Estimates, from a fitted model

# ML-estimated room-temperature thermal conductivity [W/(cm K)]; ML-estimated average volume per atom [Å^3]; ML-estimated incompressibility [GPa]; ML-estimated thermal expansion coefficient [10⁻⁶/K]
ordered Cs₀.₅Li₁.₅Se, 0.0168 24.0 24.4 30.2
TbNiPt₃ (#62), 0.225 16.45 181 10.4
In₅AgO₈, 0.066 13.26 160 8.4
Be₂Zn₃Sn₅As₁₀, 0.0346 23.7 66 7.1
Tb4Zn4Se7S3, 0.0129 23.8 56 10.3
GaAs₀.₃Sb₀.₇, 0.112 26.5 62 6.6
Zr₃P₄Ru₃ (#220), 0.076 15.31 198 8.5
CaLi0.01Ag0.99P, 0.0197 19.93 76 16.6
NdTmIn3P3S15, 0.0103 23.9 32.6 11.3
Eu1.9Zn0.1Ge2Te5, 0.0080 32.0 28.2 15.0
Ge₂BF₇, 0.0120 15.65 12.0 27.0
Ca₀.₉₉Mg₀.₀₁CO₃, 0.0231 11.76 71 19.7
Al₂CoS₄, 0.0304 18.24 67 11.8
Cs₄PdCl₆, 0.0055 35.2 13.9 35.7
ZnSiAu₀.₂As₁.₈, 0.0313 21.1 71 7.4
ZrNiPb, 0.074 19.69 119 11.0
AgLuOTe, 0.0126 19.55 75 15.1
CdH₂, 0.0370 12.43 28.4 25.0
Ca₂.₉₅₈Mn₀.₀₀₂₈Co₀.₀₀₀₂Fe₀.₀₉₉Al₁.₉₄Ge₃O₁₂, 0.057 11.02 161 6.8
Lu₆Si₇O₂₃, 0.073 12.33 166 4.1
Ca1.008Mg0.984Fe0.0037As0.0013Mn0.003C2O6, 0.057 10.60 98 13.3
As₂Ni₀.₀₅Ru₀.₉₅, 0.122 16.49 154 8.5
PrFe₂F₉, 0.0224 13.88 50 10.8
Na8SiS6, 0.0147 22.0 31.1 27.6